# Neural-network predictions for possibly hypothetical materials

| Compound | Space group | System | Method | Remark | Result |
|---|---|---|---|---|---|
| Y₃Si₅ deposited on ZnS(110) | - | - | ML-r2SCAN | - | interface energy per unit area -0.56 J m⁻² |
| Ba8CaMg2 | Immm | - | ML-r²SCAN, from the Fermi surface | - | ⟨ħω_p⟩ 1.39 eV |
| La2N | R-3m | - | ML-r²SCAN+rVV10 | - | plasma frequency ωp 3.05 eV |
| Sc₅InSi₄ | Cmcm | - | ML-HSE06 | - | predicted band gap 0.00 eV |
| amorphous Se₀.₄₃Ge₀.₃₉Si₀.₁₈ | - | - | ML-r²SCAN+rVV10 | a learned potential made the glass | formation energy E_f -0.11 eV per atom |
| PdTi4Te8 | C2/m | (001) surface | ML-r2SCAN | - | work function φ 4.78 eV |
| TlRbMg₂S₄ | P6̄m2 | - | ML-HSE06 | - | predicted band gap 1.83 eV |
| Sr2BiGaS5 | Cmc21 | - | ML-r²SCAN+rVV10 | without LO-TO splitting | ω_max(Γ) 388 cm-1 |
| amorphous Si9Hf12Se62Te17 | - | - | ML-r²SCAN+rVV10 | a learned potential made the glass | formation energy E_f -0.45 eV per atom |
| S in the Cu matrix (T = 500 K) | - | - | ML-r2SCAN | - | segregation free energy at grain boundaries (ΔF_seg) -1.00 eV |
| Bi₀.₅La₀.₅LuO₃–Pb₀.₅Ba₀.₅ZrO₃ heterointerface, (001) orientation, at the in-plane lattice constant of SrTiO₃ | - | - | an ML model of a dielectric-dependent hybrid+SOC | this method failed a lab check | CBM of Ba₀.₅Pb₀.₅ZrO₃ relative to La₀.₅Bi₀.₅LuO₃ -0.32 eV |
| Ta3Nb4Zn | P4/mmm | - | ML-r2SCAN | - | predicted band gap 0.00 eV |
| Sc₃Mn₂RuGe₃ | Amm2 | - | ML-r2SCAN | - | shear modulus 71 GPa |
| NaAuO₂ | Cmcm | - | ML-r2SCAN | - | shear modulus 19.3 GPa |
| C₁₀H₁₀As₄ | P1̄ | - | ML-r²SCAN+rVV10 | - | bulk modulus B 11.6 GPa |
| amorphous Ge18Se53Te29 | - | - | ML-r²SCAN+rVV10 | a learned potential made the glass | ρ 4.69 g/cm^3 |